Learned estimates of DFT results (not first-principles results)

[ML-r²SCAN+rVV10] Ca₃Zr₂Se₂S₂ [Cmmm, no. 65]: bulk resistivity × electron mean free path = 38.5 ×10⁻¹⁶ Ω m²
[ML-r²SCAN] ZrPtGe [Pnma]: bulk resistivity × electron mean free path = 184 ×10⁻¹⁶ Ω m²
[ML-r²SCAN] Y₄Mg₄Co₁₂B₃C [P-6m2, no. 187]: bulk resistivity × electron mean free path = 26.7 ×10⁻¹⁶ Ω m²
[ML-r²SCAN] Sr2PdAg3Ga4 [P-4m2]: bulk resistivity × electron mean free path = 13.2 ×10⁻¹⁶ Ω m²
[ML-r²SCAN] YFeOs intermetallic [Cmcm, no. 63]: bulk resistivity × electron mean free path = 18.2 ×10⁻¹⁶ Ω m²
[ML-r²SCAN] Cu₂BS₃ [Cc, no. 9]: bulk resistivity × electron mean free path = 23.7 ×10⁻¹⁶ Ω m²
[ML-r²SCAN] Cu2AgZn2 [C2/m]: bulk resistivity × electron mean free path = 8.2 ×10⁻¹⁶ Ω m²
[ML-r²SCAN] hafnium nickel carbide (Hf₃NiC) [Cmcm, no. 63]: bulk resistivity × electron mean free path = 19.0 ×10⁻¹⁶ Ω m²
[ML-r²SCAN] HfMgRhSn intermetallic [F-43m, no. 216]: bulk resistivity × electron mean free path = 14.1 ×10⁻¹⁶ Ω m²
[ML-r²SCAN] Y4CrCo3Ge4 [P-6m2]: bulk resistivity × electron mean free path = 32.6 ×10⁻¹⁶ Ω m²
[ML-r²SCAN] nickel cobalt silicide (Ni₇CoSi₈) [P-1, no. 2]: bulk resistivity × electron mean free path = 18.3 ×10⁻¹⁶ Ω m²
[ML-r²SCAN] nickel rhodium telluride (NiRh₂Te₂) [Ibam, no. 72]: bulk resistivity × electron mean free path = 26.3 ×10⁻¹⁶ Ω m²
[ML-r²SCAN] CaScSn intermetallic [P4/nmm, no. 129]: bulk resistivity × electron mean free path = 169 ×10⁻¹⁶ Ω m²
[ML-r²SCAN] Bi₄NbRu₅ intermetallic [P4/mmm, no. 123]: bulk resistivity × electron mean free path = 19.9 ×10⁻¹⁶ Ω m²
[ML-r²SCAN+rVV10] ordered In₂.₅Al₀.₅Sb [Pbam, no. 55]: bulk resistivity × electron mean free path = 14.6 ×10⁻¹⁶ Ω m²
[ML-r²SCAN] BaRuPdGe2 [I-4m2]: bulk resistivity × electron mean free path = 26.2 ×10⁻¹⁶ Ω m²